Estimates from a network trained on simulations for real and hypothetical materials (not simulated directly).

crystal	symmetry	system	method	remark	result
ZnMo2O7	No. 4	nitrogen at the oxygen position	ML-r2SCAN with HSE06 band edges	further charges may be stable	transition level above valence band (+1/0) 1.29 eV
Y2MnBBi	No. 63	-	ML-r2SCAN+rVV10	-	predicted band gap 0.00 eV
CeS2	No. 164	-	ML-DFT (r2SCAN)	-	formation energy -1.88 eV per atom
HfSi2/CdZnTe2(110) Schottky junction	-	-	ML-DFT (r2SCAN)	-	interface energy 0.69 J/m²
a-Si30.3Mg4.5O65.2	-	-	ML-DFT (r2SCAN)	a learned potential made the glass	formation energy -2.91 eV/atom
InSiBO5	No. 144	-	ML-DFT (r2SCAN)	-	electronic permittivity 3.14
BaSr(CN2)2	R-3m	(10-14) surface	ML-DFT (r2SCAN)	-	ionization energy 4.41 eV
LiBaYTe3	No. 63	(011)-oriented surface	ML-DFT (r2SCAN)	-	ionization energy 5.16 eV
CoSn/a-HfO2 stack, with 7 interfacial O atoms per nm²	-	-	ML-DFT (r2SCAN)	a learned potential made the glass; this method failed a lab check	effective work function 4.83 eV
CsV2OS2	No. 123	(100)-oriented surface	ML-RPBE	-	adsorption energy of Cl by RPBE -1.66 eV
Sc4Cr8FeRh3O24	No. 1	-	ML-r2SCAN+U	-	formation energy -2.45 eV per atom
a-Ga2Zr2O7/SiGe3 interface	-	-	ML-r2SCAN with hybrid band edges	a learned potential made the glass; this method failed a lab check	electron barrier 1.45 eV
Rb2TlCd2F7	No. 139	-	ML-DFT (r2SCAN)	-	bulk modulus 53 GPa
Nb2AgSe4 (2L)	-	-	ML-r2SCAN+rVV10	this method failed a lab check	work of separation 0.413 J/m²
Cs2Li3Lu2SbO8	No. 166	(11-26)-oriented surface, from the bulk band edges	ML-DFT (r2SCAN)	-	ionization energy 4.30 eV
SrLaGa4Ni3Pd	No. 115	-	ML-DFT (r2SCAN)	-	bulk modulus 89 GPa